Machine-learning estimates (not simulated directly):

In$_{0.75}$Ga$_{0.25}$As/Al$_{0.6875}$Ga$_{0.3125}$Sb heterojunction, coherently strained to (001)-oriented InP by ML-HSE06 + spin-orbit coupling (remark: this method failed a lab check) → hole barrier from the first layer into the second -0.5 eV
Al$_{0.4375}$Ga$_{0.5625}$As/Al$_{0.6875}$Ga$_{0.3125}$P heterojunction, coherently strained to (110)-oriented Ge by ML-HSE06 + spin-orbit coupling (remark: this method failed a lab check) → hole barrier from the first layer into the second 0.5 eV
ZnS0.625Te0.375/Ge on In0.125Ga0.875As(001) by ML-HSE06 + spin-orbit coupling (remark: this method failed a lab check) → hole barrier from the first layer into the second -1.0 eV
AlAs$_{0.4375}$P$_{0.5625}$/MgS$_{0.9375}$Se$_{0.0625}$ heterojunction, coherently strained to (110)-oriented GaAs by ML-HSE06 + spin-orbit coupling (remark: this method failed a lab check) → hole barrier from the first layer into the second 2.0 eV
In$_{0.3125}$Ga$_{0.6875}$P$_{0.875}$Sb$_{0.125}$/GaAs$_{0.5}$Sb$_{0.5}$ heterojunction, coherently strained to (001)-oriented InP by ML-HSE06 + spin-orbit coupling (remark: this method failed a lab check) → hole barrier from the first layer into the second -0.3 eV
In$_{0.4375}$Al$_{0.5625}$As$_{0.75}$Sb$_{0.25}$/In$_{0.5}$Al$_{0.5}$As heterojunction, coherently strained to (001)-oriented InP by ML-HSE06 + spin-orbit coupling (remark: this method failed a lab check) → hole barrier from the first layer into the second 0.3 eV
In0.5625Ga0.4375As/Hg0.5Zn0.5S on Ge(110) by ML-HSE06 + spin-orbit coupling (remark: this method failed a lab check) → hole barrier from the first layer into the second 1.2 eV
In$_{0.875}$Ga$_{0.125}$As/In$_{0.4375}$Al$_{0.5625}$As heterojunction, coherently strained to (001)-oriented GaAs$_{0.125}$Sb$_{0.875}$ by ML-HSE06 + spin-orbit coupling (remark: this method failed a lab check) → hole barrier from the first layer into the second 0.2 eV
MgS$_{0.1875}$Se$_{0.8125}$/Al$_{0.8125}$Ga$_{0.1875}$As$_{0.75}$Sb$_{0.25}$ heterojunction, coherently strained to (001)-oriented AlAs$_{0.5625}$Sb$_{0.4375}$ by ML-HSE06 + spin-orbit coupling (remark: this method failed a lab check) → hole barrier from the first layer into the second -2.0 eV
Al$_{0.125}$Ga$_{0.875}$N/In$_{0.1875}$Al$_{0.8125}$N heterojunction, coherently strained to (0001)-oriented Al$_{0.1875}$Ga$_{0.8125}$N by ML-HSE06 + spin-orbit coupling (remark: this method failed a lab check) → hole barrier from the first layer into the second 0.2 eV
Hg$_{0.25}$Cd$_{0.6875}$Mg$_{0.0625}$Te/InSb heterojunction, coherently strained to (001)-oriented In$_{0.75}$Al$_{0.25}$Sb by ML-HSE06 + spin-orbit coupling (remark: this method failed a lab check) → hole barrier from the first layer into the second -0.6 eV
GaAs$_{0.1875}$Sb$_{0.8125}$/Al$_{0.4375}$Ga$_{0.5625}$Sb heterojunction, coherently strained to (110)-oriented GaAs by ML-HSE06 + spin-orbit coupling (remark: this method failed a lab check) → hole barrier from the first layer into the second 0.0 eV
In$_{0.5}$Al$_{0.4375}$Ga$_{0.0625}$P/GaAs$_{0.8125}$Sb$_{0.1875}$ heterojunction, coherently strained to (110)-oriented GaAs by ML-HSE06 + spin-orbit coupling (remark: this method failed a lab check) → hole barrier from the first layer into the second -1.0 eV
GaAs/In$_{0.875}$Ga$_{0.125}$P heterojunction, coherently strained to (001)-oriented In$_{0.1875}$Al$_{0.25}$Ga$_{0.5625}$As$_{0.4375}$P$_{0.5625}$ by ML-HSE06 + spin-orbit coupling (remark: this method failed a lab check) → hole barrier from the first layer into the second 0.3 eV
InAs0.75P0.25/GaAs0.0625Sb0.9375 on InP(001) by ML-HSE06 + spin-orbit coupling (remark: this method failed a lab check) → hole barrier from the first layer into the second -0.8 eV
In$_{0.375}$Ga$_{0.625}$Sb/Cd$_{0.125}$Mg$_{0.875}$S$_{0.5}$Se$_{0.5}$ heterojunction, coherently strained to (001)-oriented In$_{0.5}$Al$_{0.5}$Sb by ML-HSE06 + spin-orbit coupling (remark: this method failed a lab check) → hole barrier from the first layer into the second 2.0 eV
In0.0625Al0.8125Ga0.125As0.9375Sb0.0625/Al0.9375Ga0.0625As on GaAs(001) by ML-HSE06 + spin-orbit coupling (remark: this method failed a lab check) → hole barrier from the first layer into the second 0.3 eV
Si$_{0.0625}$Ge$_{0.9375}$/Si$_{0.9375}$Ge$_{0.0625}$ heterojunction, coherently strained to (001)-oriented GaAs by ML-HSE06 + spin-orbit coupling (remark: this method failed a lab check) → hole barrier from the first layer into the second 0.5 eV
Si$_{0.0625}$Ge$_{0.9375}$/Si$_{0.71875}$Ge$_{0.28125}$ heterojunction, coherently strained to (001)-oriented Si$_{0.5}$Ge$_{0.5}$ by ML-HSE06 + spin-orbit coupling (remark: this method failed a lab check) → hole barrier from the first layer into the second 0.6 eV
In0.125Al0.1875Ga0.6875P/In0.25Ga0.75As on GaAs0.625P0.375(110) by ML-HSE06 + spin-orbit coupling (remark: this method failed a lab check) → hole barrier from the first layer into the second -0.8 eV
Al$_{0.6875}$Ga$_{0.3125}$As$_{0.375}$P$_{0.625}$/GaAs$_{0.1875}$P$_{0.8125}$ heterojunction, coherently strained to (001)-oriented GaAs by ML-HSE06 + spin-orbit coupling (remark: this method failed a lab check) → hole barrier from the first layer into the second -0.4 eV
Si0.03125Ge0.875Sn0.09375/Ge0.96875Sn0.03125 on GaP0.875Sb0.125(001) by ML-HSE06 + spin-orbit coupling (remark: this method failed a lab check) → hole barrier from the first layer into the second 0.1 eV
In$_{0.375}$Al$_{0.625}$As/In$_{0.625}$Al$_{0.375}$As heterojunction, coherently strained to (001)-oriented In$_{0.625}$Al$_{0.375}$As by ML-HSE06 + spin-orbit coupling (remark: this method failed a lab check) → hole barrier from the first layer into the second -0.1 eV
Si$_{0.6875}$Ge$_{0.25}$Sn$_{0.0625}$/Zn$_{0.1875}$Cd$_{0.6875}$Mg$_{0.125}$S$_{0.8125}$Se$_{0.1875}$ heterojunction, coherently strained to (110)-oriented Ge by ML-HSE06 + spin-orbit coupling (remark: this method failed a lab check) → hole barrier from the first layer into the second 1.5 eV
Cd$_{0.5}$Mg$_{0.5}$Te/MgTe heterojunction, coherently strained to (110)-oriented CdTe by ML-HSE06 + spin-orbit coupling (remark: this method failed a lab check) → hole barrier from the first layer into the second 0.3 eV
AlSb/In$_{0.875}$Al$_{0.125}$As heterojunction, coherently strained to (001)-oriented InP by ML-HSE06 + spin-orbit coupling (remark: this method failed a lab check) → hole barrier from the first layer into the second 0.4 eV
In$_{0.3125}$Ga$_{0.6875}$As$_{0.125}$Sb$_{0.875}$/CdS$_{0.625}$Te$_{0.375}$ heterojunction, coherently strained to (110)-oriented InP by ML-HSE06 + spin-orbit coupling (remark: this method failed a lab check) → hole barrier from the first layer into the second 1.3 eV
Si0.9375Ge0.0625/Si0.9375Sn0.0625 on GaAs(001) by ML-HSE06 + spin-orbit coupling (remark: this method failed a lab check) → hole barrier from the first layer into the second 0.0 eV
Si$_{0.6875}$Ge$_{0.3125}$/Si$_{0.875}$Sn$_{0.125}$ heterojunction, coherently strained to (110)-oriented GaAs by ML-HSE06 + spin-orbit coupling (remark: this method failed a lab check) → hole barrier from the first layer into the second 0.0 eV
Al$_{0.125}$Ga$_{0.875}$Sb/MgS$_{0.0625}$Se$_{0.4375}$Te$_{0.5}$ heterojunction, coherently strained to (110)-oriented CdSe by ML-HSE06 + spin-orbit coupling (remark: this method failed a lab check) → hole barrier from the first layer into the second 1.8 eV
Si$_{0.25}$Ge$_{0.75}$/In$_{0.375}$Al$_{0.625}$P heterojunction, coherently strained to (110)-oriented Si$_{0.5}$Ge$_{0.5}$ by ML-HSE06 + spin-orbit coupling (remark: this method failed a lab check) → hole barrier from the first layer into the second 1.2 eV
In$_{0.3125}$Ga$_{0.6875}$As/In$_{0.875}$Al$_{0.125}$As$_{0.75}$Sb$_{0.25}$ heterojunction, coherently strained to (110)-oriented InP by ML-HSE06 + spin-orbit coupling (remark: this method failed a lab check) → hole barrier from the first layer into the second -0.4 eV